# Estimates from a network trained on simulations for real and hypothetical materials (not first-principles results)

When AlNi5Mg2B2 in I-4m2, No. 119 is calculated with ML-r²SCAN, the bulk modulus is 158 GPa.

We ran ML-r²SCAN on Co2CrV16Ta5Ge4 in P21/c, No. 14 and found that its formation energy is -0.26 eV per atom.

When aluminum diffusion via vacancies in AlTi2N MAX phase (path: the easiest) is calculated with ML-r2SCAN on a learned potential's paths, the migration barrier is 0.86 eV.

We ran ML-r2SCAN+rVV10 on the W2FeI10 homobilayer (remark: this method failed a lab check) and found that its work of separation is 0.247 J/m².

When ScRb2F5 in C2/m, No. 12 is calculated with ML-r²SCAN, the electron effective mass is 6.5 electron masses.

When a-SiO2/a-HfO2 (Tm oxide layer) is calculated with ML-r²SCAN (remark: a learned potential made the glass; this method failed a lab check; the HfO2 is largely crystalline), the threshold shift is -0.244 V.

We ran ML-HSE06 on non-crystalline Al-Ga-Mg-O (cation ratio Al:Ga:Mg = 44:43:13) (remark: a learned potential made the glass) and found that its predicted gap with tail states is 4.53 eV.

We ran ML-HSE06 with spin–orbit coupling on Si0.96875Sn0.03125/Si0.4375Ge0.5625 on Ge(001) (remark: this method failed a lab check) and found that its electron barrier from the first layer into the second is 0.43 eV.